Neural-network predictions for real and hypothetical materials (not first-principles results)

When SO2F2 [P41212] is calculated with ML-r²SCAN+rVV10, the valence band DOS mass is 16.1 m_e.
We ran ML-r2SCAN on Mg5ZnO6 [C2/m] and found that its theoretical minimum κL is 2.50 W m-1 K-1.